1. P63/mmc LiO(10-10) on Fm-3m Ba2MgWO6(100), fit 3: ML-r2SCAN+rVV10 (remark: this method failed a lab check) work of separation 1.41 J m-2
2. hexagonal AlN(0001)A covered by tetragonal CuInS$_2$(101): ML-r2SCAN+rVV10 (remark: this method failed a lab check) work of separation 2.22 J m-2
3. orthorhombic AuSn$_4$(010) covered by tetragonal InGaAs$_2$(112) [zincblende (110)]: ML-r2SCAN+rVV10 (remark: this method failed a lab check) work of separation 0.78 J m-2
4. R-3m Bi(01-12) on P21 AsS2(100): ML-r2SCAN+rVV10 (remark: this method failed a lab check) work of separation 0.33 J m-2